# ML estimates for possibly hypothetical materials

- Ba2LaGaS5 (space group Cmc21): ML-r2SCAN+rVV10 predicted bandgap 1.95 eV
- CaY$_{2}$O$_{4}$ (space group Fd-3m), point defect $\mathrm{v_{O}}$: ML-r2SCAN with HSE06 band edges (remark: further charges may be stable) (+/0) charge transition level above the VBM 4.15 eV
- Hf$_{3}$Ta$_{6}$GeP$_{3}$S$_{9}$ (space group P4/nmm), (100) facet: ML-r2SCAN surface energy σ 0.67 J m-2
- Ba$_{2}$OTe (space group P4/nmm): ML-r2SCAN and r2SCAN+rVV10 ε(0) 14.7
- 1L-GeS supported on zirconium carbide (100): ML-r2SCAN+rVV10 with HSE06 band edges (remark: this method failed a lab check) electron Schottky barrier 1.21 eV
- Pb$_{4}$HfSn$_{2}$CrO$_{13}$ (space group P2$_{1}$), temperature: 300: ML-r2SCAN isotope-pure κ$_{ph}$ at room temperature, averaged over directions (BTE, r2SCAN) 1.12 W m-1 K-1
- Mg$_{7}$Pt$_{3}$ (space group C2/m), (201) facet: ML-r2SCAN oxygen adsorption energy calculated with the r²SCAN functional -1.60 eV
- Y$_{5}$MgAlIr$_{3}$Ru (space group P-4m2): ML-r2SCAN unscreened plasma frequency 3.67 eV